Approximate values: calculated results with some random noise added.

If you need the binding energy (positive if they attract) (between neutral defects) for silicon-site boron adjacent to oxygen-site carbon (B_Si–C_O) in alpha-quartz silica, approximate HSE06 gives 3.45 eV.
For zirconium-site germanium adjacent to a zirconium-site vacancy (Ge_Zr–V_Zr) in baddeleyite (zirconia) (remark: the host may rearrange around Ge_Zr–v_Zr(0); the host may rearrange around v_Zr(0); v_Zr can rearrange into a lower defect), the binding energy (positive if they attract) (between neutral defects) expected from approximate HSE06 is 0.48 eV.
With approximate HSE06, the binding energy (positive if they attract) (between neutral defects) for carbon-site boron adjacent to silicon-site scandium (B_C–Sc_Si) in 4H-silicon carbide (remark: B_C–Sc_Si can rearrange into a lower defect) is about 1.46 eV.
Entry for a silicon-site vacancy adjacent to hydrogen in an interstitial position (V_Si–H_i) in β-silicon nitride (remark: the host may rearrange around v_Si–H_i(0); v_Si can rearrange into a lower defect): approximate HSE06 binding energy (positive if they attract) (between neutral defects) = about 5.3 eV.
Our approximate HSE06 estimate of the binding energy (positive if they attract) (between neutral defects) for fluorine in an interstitial position adjacent to fluorine in an interstitial position (F_i–F_i) in diamond cubic silicon (Fd-3m) is 2.0 eV.
The approximate HSE06 data give the binding energy (positive if they attract) (between neutral defects) for oxygen-site carbon adjacent to an oxygen-site vacancy (C_O–V_O) in quartz (silica) (P3_221) (remark: C_O–v_O(0) has rearranged away from the named sites) as about 1.2 eV.
Note on indium-site tin adjacent to zinc on the gallium site (Sn_In–Zn_Ga) in IGZO (P2/m, an ordered alloy): binding energy (positive if they attract) (between neutral defects) with approximate HSE06 is about 2.11 eV.
Within approximate HSE06, the binding energy (positive if they attract) (between neutral defects) for tin-site zinc adjacent to tin-site zinc (Zn_Sn–Zn_Sn) in rutile tin dioxide (P4_2/mnm) (remark: the host may rearrange around Zn_Sn–Zn_Sn(0)) comes to about 2.4 eV.
Within approximate HSE06, the binding energy (positive if they attract) (between neutral defects) for C on Al's site next to F on O's site in alpha-Al2O3 (R-3c) (remark: C_Al–F_O can rearrange into a lower defect) comes to about 4.17 eV.
The value we adopt for the approximate HSE06 binding energy (positive if they attract) (between neutral defects) of gallium-site aluminum adjacent to gallium-site tin (Al_Ga–Sn_Ga) in monoclinic gallium oxide is -0.13 eV.
[approximate HSE06] The binding energy (positive if they attract) (between neutral defects) for In on Ga's site next to S on N's site in wurtzite GaN (P63mc) is -0.6 eV.
Note on lanthanum-site silicon adjacent to lanthanum-site silicon (Si_La–Si_La) in hexagonal lanthanum oxide: binding energy (positive if they attract) (between neutral defects) with approximate HSE06 is about 0.73 eV.
The approximate HSE06 data give the binding energy (positive if they attract) (between neutral defects) for indium-site tungsten adjacent to hydrogen in an interstitial position (W_In–H_i) in bixbyite indium oxide as about -0.6 eV.
According to approximate HSE06, the binding energy (positive if they attract) (between neutral defects) for oxygen-site sulfur adjacent to a zinc-site vacancy (S_O–V_Zn) in wurtzite zinc oxide (remark: S_O–v_Zn can rearrange into a lower defect) equals 1.81 eV.
The approximate HSE06 result for the binding energy (positive if they attract) (between neutral defects) of aluminum on a lattice site adjacent to iron in an interstitial position (Al_Si–Fe_i) in diamond cubic silicon (Fd-3m) is 0.90 eV.
Checked the approximate HSE06 binding energy (positive if they attract) (between neutral defects) for hafnium-site aluminum adjacent to hafnium-site magnesium (Al_Hf–Mg_Hf) in ferroelectric orthorhombic hafnium oxide (remark: the host may rearrange around Al_Hf–Mg_Hf(0); the host may rearrange around Mg_Hf(0)) and got about 1.60 eV.
If you need the binding energy (positive if they attract) (between neutral defects) for indium-site tungsten adjacent to fluorine in an interstitial position (W_In–F_i) in IGZO (P2/m, an ordered alloy) (remark: F_i can rearrange into a lower defect), approximate HSE06 gives 3.28 eV.
With approximate HSE06, the binding energy (positive if they attract) (between neutral defects) for arsenic on a lattice site adjacent to hydrogen in an interstitial position (As_C–H_i) in diamond (carbon) is about 2.59 eV.
